Rough figures, taken from calculations and perturbed at random

We ran approximate HSE06 on Al on Ga's site next to Mg on Ga's site in beta-Ga2O3 (space group C2/m) and found that its energy released by the reaction Al_Ga(0) + Mg_Ga(-1) → Al_Ga–Mg_Ga(-1) is 0.42 eV.

When the nearest-neighbour pair of C occupying one O site and substitutional Ta on the Hf site in HfZrO4 (space group Pc) (an ordered alloy) is calculated with approximate HSE06 (remark: some electrons of C_O–Ta_Hf(-5) may be the host's own), the energy of the -3/-5 transition below the conduction band bottom is 0.22 eV.